Estimates, from a fitted model

# ML-estimated Young modulus [GPa]; ML-estimated thermal conductivity [W/(cm K)]; ML-estimated formation energy [eV/atom]
Hf6V4C7N3 (Fm-3m), 413 0.136 -1.09
TaFe3, 240 0.213 -0.10
Pt0.68Au0.32, 154 0.63 0.05
Al4Cu3, 147 0.80 -0.18
Ta2Ge, 274 0.136 -0.38
NdMn6P6, 203 0.0389 -0.72
HfTaO2, 290 0.132 -2.58
B13Mo4N5, 491 0.477 -0.50
Ge3Mg5, 98 0.0463 -0.32
CGeNZr, 198 0.221 -0.73
Ti3Al6Cu8, 168 0.216 -0.31
V2CS (P6_3/mmc), 271 0.203 -0.78
Ba0.42Ni4Sb9.12Sn2.88, 107 0.139 -0.26
Tm3H8, 138 0.058 -0.65
Ba(AsI6)2, 14.4 0.00452 -0.44
Ti2Mn8C9N, 312 0.105 -0.24
Cs0.06Ag0.94InS2, 42.9 0.0093 -0.54
Ti0.5W0.5C, 519 0.364 -0.61
N2GaLa6, 85 0.083 -0.88
Zn11N10, 166 0.079 0.09
ZrSnO4, 234 0.117 -2.90
Cr4C7, 265 0.210 0.16
Li2MgGe, 81 0.0343 -0.42
Y3Pd2, 38.4 0.0250 -0.77
Lu12Fe3.91Pb1.09, 84 0.0107 -0.26
Ba3Si2S7 (P4_2/mnm), 43.4 0.0108 -1.79
LaTb2NbSe7, 85 0.0067 -1.72
Yb2Gd2Er2Ge6O21 (C2/m), 154 0.0349 -2.89
LaAl0.1Ni4.9, 162 0.328 -0.27
NiCu(InN)4, 134 0.079 -0.05
Fe0.45Ta0.33Al0.2134Ge0.0066, 282 0.099 -0.29
H2Se (selenium hydride), 11.1 0.0419 -0.06